ML estimates for materials that may not exist.

ML-r2SCAN meta-GGA run on YV2PbO7 (P-1, #2) finished: isotope-pure κph at T = 300 K, averaged over directions (BTE, r2SCAN) = 2.0 W m⁻¹ K⁻¹
ML-r2SCAN+U+rVV10 run on Rb3MnI6 (P21/c) finished: compression modulus = 14 GPa